Properties predicted by machine learning for real and hypothetical materials (not calculations)

[ML-r²SCAN] orthorhombic potassium molybdenum oxide (K2MoO4) in Fddd: effective hole mass = 6.8 m0
[ML-r²SCAN with HSE06 band edges] SrSi on top of GaN (000-1) (remark: this method failed a lab check): Ec − EF at the interface = 1.29 eV
[ML-r²SCAN+rVV10] rhombohedral lanthanum indium telluride (LaInTe2) in R-3m, Va_{Te}⁰ center, Te-rich: formation energy = 3.85 eV
[ML-HSE06] trigonal Lu2 O2 S1(10-10) surface in P-3m1, from the bulk band edges: valence band maximum below the vacuum level = 6.76 eV
[ML-r²SCAN with HSE06 band edges] rhombohedral C18H48Ge5 in R3, C_{i} center (remark: further charges may be stable): (0/-1) charge transition level above the VBM = 4.13 eV
[an ML model of a dielectric-dependent hybrid + spin-orbit coupling] interface of PbSnO3 with K0.5Na0.5NbO3, strained to Ba0.5Sr0.5TiO3 (001) (remark: this method failed a lab check): band offset CBM(K0.5Na0.5NbO3) − CBM(PbSnO3) = -0.62 eV
[ML-r²SCAN with HSE06 band edges] monoclinic lithium protactinium sulfide (Li5PaS5) in C2/m, Pa_{S} center, in the growth that favours it most (remark: further charges may be stable): defect formation energy at mid-gap = 2.56 eV
[ML-r²SCAN] Se0.44Nb0.33Ge0.23 glass (remark: a learned potential made the glass): static dielectric constant = 17.4
[ML-r²SCAN+rVV10 with HSE06 band edges] W5Si3 (101) on top of hexagonal GaN (0001)B, lattice match 3 (remark: this method failed a lab check): Ec − EF at the interface = 0.68 eV
[ML-r²SCAN+rVV10 with HSE06 band edges] MnPt (001) on top of YF3 (010), lattice match 2 (remark: this method failed a lab check): Ec − EF at the interface = 3.44 eV
[ML-HSE06] In2VSe4(AsSe4) in P3: predicted Eg = 1.24 eV
[an ML model of a learned potential] Se0.68Ga0.15S0.14As0.03 glass: mass density (ρ) = 4.01 g cm⁻³
[ML-r²SCAN] tetragonal B4 Eu4 Pt9 Rh3(110) surface in P4mm: electron work function = 3.79 eV
[ML-HSE06] ZnZrN2 in Pnma: ion-clamped dielectric constant = 7.17
[ML-HSE06 + spin-orbit coupling] ZnS0.125Te0.875/In0.8125Ga0.1875As0.6875P0.3125 on In0.8125Al0.1875As(001) (remark: this method failed a lab check): band offset VBM(ZnS0.125Te0.875) − VBM(In0.8125Ga0.1875As0.6875P0.3125) = -0.05 eV
[ML-r²SCAN] rhombohedral silver tin fluoride (AgSnF3) in R3c, (01-12) surface plane: valence band maximum below the vacuum level = 6.16 eV
[ML-r²SCAN+rVV10 with HSE06 band edges] Ru (0001) on top of AgGaS2 (110) (remark: this method failed a lab check): Ec − EF at the interface = 0.39 eV
[ML-r²SCAN] a-HfSiO4 with a Ru3Ni metal gate (remark: a learned potential made the glass; this method failed a lab check): effective metal work function = 4.63 eV
[ML-r²SCAN+rVV10] orthorhombic P2 Se4 Sr1 in Cmcm: effective hole mass = 0.49 m0
[ML-r²SCAN] Re9Ge8Si10 in P4/nmm: predicted Eg = 0.00 eV
[an ML model of a dielectric-dependent hybrid + spin-orbit coupling] interface of K0.5Na0.5NbO3 with Na0.5Ag0.5TaO3, strained to SrZr0.75Ge0.25O3 (001) (remark: this method failed a lab check): band offset VBM(K0.5Na0.5NbO3) − VBM(Na0.5Ag0.5TaO3) = -0.13 eV
[ML-r²SCAN with HSE06 band edges] C49-TiSi2 on top of N-terminated diamond (110) (remark: this method failed a lab check): Ec − EF at the interface = 2.72 eV
[ML-r²SCAN+U] orthorhombic sodium calcium fluoride (NaCaF3) in Cmcm, at 300 K: lattice contribution to thermal conductivity in the isotopically pure limit = 2.90 W/m·K
[ML-r²SCAN+rVV10] Pca21 Bi2MoO6(120) on P4/nmm BiOCl(001) (remark: this method failed a lab check): work per unit area to separate the interface into two free surfaces = 0.32 J/m^2
[ML-r²SCAN] a-SiO2 with an Al3Pb metal gate (remark: a learned potential made the glass): W_sep (unrelaxed) = 0.28 J/m^2
[ML-HSEsol] monoclinic Ag1 Al9 P4 Se8 in C2: ion-clamped dielectric constant = 6.16
[ML-r²SCAN] trigonal Ta-Ni-Cu compound TaNi2Cu5 in P312: bulk elastic modulus = 189 GPa
[ML-r²SCAN+rVV10] hexagonal Be20 Br5 P5 Se4 Te6 in P-62c: bulk elastic modulus = 50.8 GPa
[ML-r²SCAN+rVV10 with HSE06 band edges] monoclinic Ca3 S1 Te2 in Cc, S_{i} center (remark: further charges may be stable): (+1/0) charge transition level above the VBM = 0.50 eV
[ML-r²SCANh] ScBe3Ga6B9O27 in P1: static dielectric constant ε0 = 9.0
[ML-r²SCAN+rVV10 with HSE06 band edges] Ni3P (101) on top of Ge (110) (remark: this method failed a lab check): Ec − EF at the interface = 0.66 eV
[ML-r²SCAN] a-ZrO2 with an Ag3Nb metal gate (remark: a learned potential made the glass): W_sep (unrelaxed) = 0.70 J/m^2